A fitted model's guesses for materials that may not exist:

When Rb3IrH8 (R3, no. 146) is calculated with ML-r²SCAN, the hole DOS effective mass is 21.9 m0.

We ran ML-r²SCAN+rVV10 on Y2Te3 (yttrium(III) telluride) (P-1, no. 2) and found that its hole DOS effective mass is 0.69 m0.